# Properties predicted by machine learning for possibly hypothetical materials (not calculations)

| Crystal | Symmetry | Case | Method | Remark | Result |
|---|---|---|---|---|---|
| (Ti,V)Ox-inserted amorphous SiO2/HfO2 (inserted cations: 75% Ti, 25% V) | - | - | ML-r²SCAN | a learned potential made the glass; this method failed a lab check; the HfO2 is largely crystalline | Vth shift -0.17 V |
| MgMoO3 (221) | Pm-3m | - | ML-r²SCAN | - | work function φ 4.3 eV |
| GeLa2Se4 | R3m | Bi dopant on a Ge site (Bi_Ge) | ML-HSE06 | further charges may be stable | (+/0) CTL above the VBM 1.4 eV |
| RbLi2(SeH)3 (001) | P2_1/m | - | ML-r2SCAN+rVV10 | - | E_vac − E_VBM 4.7 eV |
| c-BN(001)/TiH2 interface | - | - | ML-r²SCAN | - | interfacial energy γ 2.7 J m⁻² |
| SnO2(110) deposited on MgGeN2(010) | - | - | ML-r2SCAN+rVV10 | this method failed a lab check | W_sep 1.6 J m⁻² |
| La2Mo3O12 | C2/c | - | ML-HSE06, on the structure from r2SCAN+U | - | ion-clamped dielectric constant 3.7 |
| Ge(100)/Hf3Si2 interface | - | - | ML-r2SCAN with HSE06 band edges | this method failed a lab check | Ec − EF at the interface 0.5 eV |
| Na(110) deposited on TaSb2(20-1) | - | - | ML-r2SCAN+rVV10 | this method failed a lab check | W_sep 1.3 J m⁻² |
| amorphous Al2Ba2O5 on SiGe3 | - | - | ML-r2SCAN with hybrid band edges | a learned potential made the glass; this method failed a lab check | conduction band step from the semiconductor to the insulator 2.3 eV |
| Sr23SnNb4O32 | Cm | - | ML-r²SCAN | - | K0 91 GPa |
| SrGe2F6 | C2/c | (10-1) surface, from the bulk band edges | ML-HSE06 | - | E_vac − E_VBM 7.2 eV |